# Output of a DFT surrogate for known or invented materials

Q: What does ML-DFT-HSE06 give for NiC2N4H2 in Pnnm?
A: The estimated energy band gap is 3.99 eV.